ML estimates for materials that may not exist (not simulated directly)

Calculations on Fm-3m palladium(111)/P-42_1m AgYTe2(001) with ML-r2SCAN+rVV10 with HSE06 band edges (remark: this method failed a lab check) yield an E_c − E_F at the interface of 0.6 eV. With ML-r2SCAN+rVV10 with HSE06 band edges, we obtain for P6_3/mmc lutetium(0001)/P4_2/nmc mercuric iodide (001) (remark: this method failed a lab check) an E_c − E_F at the interface of 0.1 eV. With ML-r2SCAN+rVV10 with HSE06 band edges, we obtain for Cmcm HfGe2(010) on P-4m2 InGaP2(001) [zincblende (100)] (remark: this method failed a lab check) an E_c − E_F at the interface of 0.9 eV. Calculations on R-3m Sb(01-15) on Imma Zn2SnO4(001) [spinel (100)] with ML-r2SCAN+rVV10 with HSE06 band edges (remark: this method failed a lab check) yield an E_c − E_F at the interface of 0.3 eV. Calculations on P6_3/mmc titanium(10-11)/P3_121 tellurium(10-10) with ML-r2SCAN+rVV10 with HSE06 band edges (remark: this method failed a lab check) yield an E_c − E_F at the interface of 0.3 eV. With ML-r2SCAN+rVV10 with HSE06 band edges, we obtain for Fm-3m Co2MnSi(110)/Cmcm barium zinc oxysulfide (010) (remark: this method failed a lab check) an E_c − E_F at the interface of 0.7 eV. Calculations on P4/mbm Hf3Si2(100)/Pm-3m strontium titanate (110) with ML-r2SCAN+rVV10 with HSE06 band edges (remark: this method failed a lab check) yield an E_c − E_F at the interface of 0.1 eV. Calculations on I4_1md niobium phosphide (001)/Pmn2_1 copper zinc silicon sulfide (010) with ML-r2SCAN+rVV10 with HSE06 band edges (remark: this method failed a lab check) yield an E_c − E_F at the interface of 1.5 eV. With ML-r2SCAN+rVV10 with HSE06 band edges, we obtain for Pm-3m TbHg(110)/Fd-3m zinc rhodium oxide (111) (remark: this method failed a lab check; 4f levels left out) an E_c − E_F at the interface of 0.8 eV. With ML-r2SCAN+rVV10 with HSE06 band edges, we obtain for R-3m antimony(0001)/Pnma lanthanum yttrium oxide (100) (remark: this method failed a lab check) an E_c − E_F at the interface of 3.5 eV. With ML-r2SCAN+rVV10 with HSE06 band edges, we obtain for I4_1/amd tin(100)/P2/c yttrium tantalate (010), lattice match 2 (remark: this method failed a lab check) an E_c − E_F at the interface of 1.1 eV. Calculations on R-3m bismuth(0001)/Fm-3m lithium iodide (100) with ML-r2SCAN+rVV10 with HSE06 band edges (remark: this method failed a lab check) yield an E_c − E_F at the interface of 2.8 eV. Calculations on P4_2/mnm ruthenium dioxide (101)/Pbca hafnium oxide (011) with ML-r2SCAN+rVV10 with HSE06 band edges (remark: this method failed a lab check) yield an E_c − E_F at the interface of 3.4 eV. Calculations on Im-3m sodium(110)/C2/m arsenic telluride (001) with ML-r2SCAN+rVV10 with HSE06 band edges (remark: this method failed a lab check) yield an E_c − E_F at the interface of -0.1 eV. With ML-r2SCAN+rVV10 with HSE06 band edges, we obtain for Fm-3m tantalum nitride (100)/P2_1/c Ba2Bi2O5(100) (remark: this method failed a lab check) an E_c − E_F at the interface of 0.3 eV. Calculations on P-3m1 titanium ditelluride (0001)/R-3m RbHoS2(10-11) with ML-r2SCAN+rVV10 with HSE06 band edges (remark: this method failed a lab check; 4f levels left out) yield an E_c − E_F at the interface of 2.3 eV. With ML-r2SCAN+rVV10 with HSE06 band edges, we obtain for Pm-3m NbIr3(100)/I4/mmm Rb2CaH4(001) (remark: this method failed a lab check) an E_c − E_F at the interface of 0.4 eV. With ML-r2SCAN+rVV10 with HSE06 band edges, we obtain for Fd-3m dititanium carbide (100)/F-43m cadmium telluride (100) (remark: this method failed a lab check) an E_c − E_F at the interface of 0.2 eV. Calculations on P6/mmm tantalum diboride (0001)/Fm-3m beryllium carbide (111) with ML-r2SCAN+rVV10 with HSE06 band edges (remark: this method failed a lab check) yield an E_c − E_F at the interface of 1.1 eV. With ML-r2SCAN+rVV10 with HSE06 band edges, we obtain for I4_1/amd tin(100)/P2_1/c lanthanum disilicate (100) (remark: this method failed a lab check) an E_c − E_F at the interface of 3.4 eV. Calculations on I4/mcm CuAl2(110) on R-3c Ga2O3(01-12) with ML-r2SCAN+rVV10 with HSE06 band edges (remark: this method failed a lab check) yield an E_c − E_F at the interface of 0.5 eV. Calculations on Pnma iridium monosilicide (011)/P6_3mc zinc oxide (0001)A with ML-r2SCAN+rVV10 with HSE06 band edges (remark: this method failed a lab check) yield an E_c − E_F at the interface of 0.0 eV. With ML-r2SCAN+rVV10 with HSE06 band edges, we obtain for Fm-3m copper(111)/P4_2/mnm titanium dioxide (100) (remark: this method failed a lab check) an E_c − E_F at the interface of 0.5 eV. With ML-r2SCAN+rVV10 with HSE06 band edges, we obtain for P4/mmm MnPt(001) on P41212 SiO2(101) (remark: this method failed a lab check) an E_c − E_F at the interface of 3.1 eV.